Estimated by a model fitted to DFT

Calculations on the Cu interstitial as a nearest neighbour of a vacancy left by a missing Hf atom in baddeleyite-type HfO2 with ML-predicted HSE06 (remark: shallow levels aren't counted) yield a depth of the -2/-3 level below the CBM of 2.1 eV. Calculations on tungsten at an aluminum site next to an extra, interstitial carbon atom in θ-Al2O3 (C2/m) with surrogate HSE06 (remark: shallow levels aren't counted) yield a +1/0 level below the conduction band minimum of 2.68 eV.